Properties predicted by machine learning for materials that may not exist (not simulated directly):

strontium yttrium tantalate (Fm3̄m, No. 225)
functional: ML-r2SCAN meta-GGA
B/G: 1.94

Au2 Co2 Ga1 Mo1 Y7 (P4/mmm, No. 123)
functional: ML-r2SCAN meta-GGA
resistivity × MFP, worst axis: 39.4 ×10⁻¹⁶ Ω m²

Ag1 As3 La2 Pt4 (P4̄m2, No. 115)
functional: ML-r2SCAN meta-GGA
Re(ε) at 633 nm: 5.0

Be1 Ir3 (Pmmm, No. 47)
functional: ML-r2SCAN meta-GGA
longitudinal sound velocity v_L: 5.25 km s⁻¹